Task: estimate the ML-r2SCAN result for K4In2GePb9S24(100) (P4/n, No. 85).
Answer: ionization energy 5.06 eV

Q: What does ML-r²SCAN+rVV10 give for hexagonal V2GaC(0001)/hexagonal Ru(10-11), fit 2 (remark: this method failed a lab check)?
A: The work of separation is 6.30 J/m².

Task: estimate the ML-rev-vdW-DF2 result for Pb2SI2 (R-3m, No. 166).
Answer: predicted band gap 1.22 eV

Q: What does ML-r²SCAN+rVV10 give for a neutral missing As atom in Ca4AsNPo (Cmcm, No. 63) (As-rich limit)?
A: The formation energy is 4.18 eV.

Q: What does ML-r²SCAN+rVV10 give for tetragonal NbRu(111)/tetragonal SnO2(100) (remark: this method failed a lab check)?
A: The work of separation is 3.70 J/m².

Task: estimate the ML model of a learned potential result for a-Te38Sb30As25Si7.
Answer: density 5.54 g/cm³

Q: What does ML-r2SCAN give for La6AgAl2 (Immm, No. 71)?
A: The predicted band gap is 0.00 eV.

Task: estimate the ML-r2SCAN result for C13H13N (P21).
Answer: hole mass 7.7 m_e

Task: estimate the ML-r2SCAN result for BaLaNi2Ge4 (Amm2, No. 38).
Answer: plasma frequency 3.93 eV

Task: estimate the ML-r2SCAN result for Si2N(101) (P42/mnm, No. 136).
Answer: surface energy 1.10 J/m2

Task: estimate the ML-r2SCAN result for CaMg30CdO32 (P4/mmm, No. 123).
Answer: mean electron effective mass 0.38 m_e

Q: What does ML-r2SCAN give for FeAl3Si2 (I4cm, No. 108)?
A: The phonon-limited resistivity at 300 K is 68 μΩ cm.

Task: estimate the ML-HSE06 with spin–orbit coupling result for the Si0.0625Ge0.90625Sn0.03125/SiSn (68.75% Sn) interface, pseudomorphic on Si0.90625Ge0.09375(001) (remark: this method failed a lab check).
Answer: electron barrier from the first layer into the second -0.29 eV

Q: What does ML-r2SCAN give for LS2 (P21/c, No. 14) (remark: without LO-TO splitting)?
A: The highest zone-center phonon frequency is 1156 cm-1.

Q: What does ML-r²SCAN with HSE06's shift give for a-SiO2-Al2O3-SrO (molar ratio 74.6:13:12.4) (remark: a learned potential made the glass; this method failed a lab check)?
A: The predicted Tauc gap is 6.73 eV.

Q: What does ML-r²SCAN+rVV10 give for V3BiSb3PO16(010) (P21/c, No. 14)?
A: The ionization energy is 7.42 eV.

Q: What does ML-r²SCAN with HSE06 band edges give for a NbCr2/Si(111) Schottky junction (remark: this method failed a lab check)?
A: The electron barrier is 0.41 eV.

Task: estimate the ML-r2SCAN result for scandium(III) oxide(100) (Cmc21, No. 36) (from the bulk band edges).
Answer: ionization energy 6.08 eV

Task: estimate the ML-HSE06 result for Na6MgTe4 (P63mc, No. 186).
Answer: electronic permittivity 4.21

Task: estimate the ML-r2SCAN result for TaNi2Si2 (P-3m1, No. 164).
Answer: formation energy -0.50 eV/atom

Task: estimate the ML-r²SCAN+rVV10 result for ordered MgGa0.2Al1.8Te4 (I-4, No. 82).
Answer: shear modulus 17.1 GPa

Q: What does ML-HSE06 with spin–orbit coupling give for the GaAsSb (12.5% Sb)/AlAsP (43.75% P) interface, pseudomorphic on GaAs0.9375Sb0.0625(001) (remark: this method failed a lab check)?
A: The hole barrier from the first layer into the second is 0.89 eV.

Task: estimate the ML-r2SCAN result for amorphous SiO2/HfO2 with a dipole layer of Ra oxide (3.6×10¹⁴ cations/cm²) (remark: a learned potential made the glass; this method failed a lab check; the HfO2 is largely crystalline).
Answer: threshold shift -1.120 V

Task: estimate the ML-r2SCAN result for Pd2Al2O7(31-1) (C2/m, No. 12).
Answer: ionization energy 6.87 eV